Output of a DFT surrogate for possibly hypothetical materials (not calculations):

| Crystal | Space group | Case | Method | Remark | Result |
|---|---|---|---|---|---|
| Ga<sub>3</sub>NiSi<sub>2</sub> | Ibam, no. 72 | - | ML-DFT (r2SCAN) | - | unscreened plasma frequency 4.95 eV |
| Ge (001) with a ScNiGa<sub>2</sub> overlayer | - | - | ML-r2SCAN with HSE06 band edges | this method failed a lab check | Φ<sub>Bn</sub> 0.32 eV |
| (TeO<sub>2</sub>)<sub>0.56</sub>(BaO)<sub>0.44</sub> glass | - | - | ML-r2SCAN+rVV10 | a learned potential made the glass | Young's modulus 32.0 GPa |
| amorphous SiO<sub>2</sub>/HfO<sub>2</sub> gate stack with 50% B–50% Cs oxide dipole layer | - | - | ML-DFT (r2SCAN) | a learned potential made the glass; this method failed a lab check; the HfO2 is largely crystalline | shift in threshold voltage -1.485 V |
| ordered Bi<sub>2</sub>Se<sub>1.5</sub>S<sub>1.5</sub> | Pmc2<sub>1</sub>, no. 26 | Gd dopant on a Bi site, defect formation energy minimized over growth conditions | ML-r2SCAN+rVV10 with HSE06 band edges | further charges may be stable | defect formation energy with E<sub>F</sub> halfway between the VBM and CBM 0.13 eV |
| Si (111) with a TaB overlayer | - | - | ML-r2SCAN with HSE06 band edges | this method failed a lab check | Φ<sub>Bn</sub> 0.55 eV |
| BaSr3Sn4O12 | R-3m | - | ML-DFT (r2SCAN) | without LO-TO splitting | highest phonon wavenumber at q = 0 (without LO–TO splitting) 771 1/cm |
| CdO | Fm-3m | Ag on Cd's site, in the growth that favours it most | ML-r2SCAN with HSE06 band edges | further charges may be stable | defect formation energy with E<sub>F</sub> halfway between the VBM and CBM 0.91 eV |
| Ru<sub>2</sub>Tc<sub>2</sub>C | P6<sub>3</sub>/mmc, no. 194 | (0001) surface plane | ML-DFT (r2SCAN) | - | surface formation energy 2.76 J m-2 |
| Ag<sub>2</sub>Se | I4/m, no. 87 | Se on the Ag site, defect formation energy minimized over growth conditions | ML-r2SCAN with HSE06 band edges | further charges may be stable | defect formation energy with E<sub>F</sub> halfway between the VBM and CBM 1.19 eV |
| 1L-MoSSe (Se side down)/RuAl (110) interface | - | - | ML-r2SCAN+rVV10 | - | unrelaxed work of separation W<sub>sep</sub> 1.33 J m-2 |
| BaNb2O3(VO4)2 | R-3c | - | ML-DFT (r2SCAN) | - | mean κ<sub>lat</sub> at room temperature with no phonon–isotope scattering (r2SCAN phonon BTE) 1.45 W/(m·K) |
| CoRbO | P312, no. 149 | calculated at 300 K | ML-DFT (r2SCAN) | - | phonon thermal conductivity of the isotopically pure crystal 2.00 W/(m·K) |
| Ir<sub>5</sub>Nb<sub>4</sub>Zr | P4/mmm, no. 123 | - | ML-DFT (r2SCAN) | - | unscreened plasma frequency 6.80 eV |
| LaGe<sub>2</sub> | R-3m, no. 166 | - | ML-DFT (r2SCAN) | - | estimated band gap E<sub>g</sub> 0.00 eV |
| In<sub>x</sub>Ga<sub>1−x</sub>As (x = 0.25)/In<sub>x</sub>Ga<sub>1−x</sub>As (x = 0.4375) heterojunction (substrate: GaSb(001)) | - | - | ML-HSE06+SOC | this method failed a lab check | VBO (first layer − the second layer) 0.07 eV |